Estimated by a model fitted to DFT

{"formula": "RbNdSe₂(101̄4) (R3̄m)/ruthenium diantimonide (110) (Pnnm) junction", "xc": "ML-predicted r²SCAN+rVV10", "work of separation [J/m²]": 0.47}
{"formula": "Fm-3m CoSi2(111) on P4/mmm CoPt(100)", "xc": "ML-predicted r²SCAN+rVV10", "work of separation [J/m²]": 3.76}
{"formula": "P4/nmm BiOCl(001) on F-43m BeTe(110)", "xc": "ML-predicted r²SCAN+rVV10", "work of separation [J/m²]": 0.22}
{"formula": "Pm-3n Cr3Si(100) on F-43m ZnTe(100)", "xc": "ML-predicted r²SCAN+rVV10", "remark": "this method failed a lab check: work of separation", "work of separation [J/m²]": 1.98}
{"formula": "TiGa₃(001) (I4/mmm)/Y₃GaO₆(110) (Cmc2₁) junction", "xc": "ML-predicted r²SCAN+rVV10", "remark": "this method failed a lab check: work of separation", "work of separation [J/m²]": 1.11}
{"formula": "P63/mmc Ru2B3(10-12) on Fm-3m Co2FeSi(100)", "xc": "ML-predicted r²SCAN+rVV10", "work of separation [J/m²]": 4.55}
{"formula": "P42/mmc PtS(100) on I4/mmm Ba2ZnN2(101)", "xc": "ML-predicted r²SCAN+rVV10", "work of separation [J/m²]": 1.82}
{"formula": "HoHg(111) (Pm3̄m)/Ag₃Sn(100) (Pmmn) junction", "xc": "ML-predicted r²SCAN+rVV10", "work of separation [J/m²]": 1.99}
{"formula": "silicon ditelluride (0001) (P3̄m1)/silicon(110) (Fd3̄m) junction", "xc": "ML-predicted r²SCAN+rVV10", "remark": "this method failed a lab check: work of separation", "work of separation [J/m²]": 1.04}
{"formula": "technetium(101̄1) (P6₃/mmc)/terbium oxytelluride (103) (I4/mmm) junction", "xc": "ML-predicted r²SCAN+rVV10", "remark": "this method failed a lab check: work of separation", "work of separation [J/m²]": 1.92}
{"formula": "iron monostannide (202̄1) (P6/mmm)/bismuth oxyselenide (112) (I4/mmm) junction", "xc": "ML-predicted r²SCAN+rVV10", "remark": "this method failed a lab check: work of separation", "work of separation [J/m²]": 0.95}
{"formula": "TaMoN(001) (P4/nmm)/bismuth(011̄2) (R3̄m) junction", "xc": "ML-predicted r²SCAN+rVV10", "work of separation [J/m²]": 1.01}
{"formula": "indium(101) (I4/mmm)/SRO(010) (Pnma) junction", "xc": "ML-predicted r²SCAN+rVV10", "work of separation [J/m²]": 1.66}
{"formula": "Pm-3m ErMg(111) on P212121 ZnO2H2(001)", "xc": "ML-predicted r²SCAN+rVV10", "remark": "this method failed a lab check: work of separation", "work of separation [J/m²]": 2.46}
{"formula": "palladium silicide (112̄1) (P6̄2m)/barium fluoride (110) (Fm3̄m) junction", "xc": "ML-predicted r²SCAN+rVV10", "remark": "this method failed a lab check: work of separation", "work of separation [J/m²]": 0.53}
{"formula": "germanium nitride (101̄0) (P31c)/rubidium telluride (110) (Fm3̄m) junction", "xc": "ML-predicted r²SCAN+rVV10", "work of separation [J/m²]": 1.32}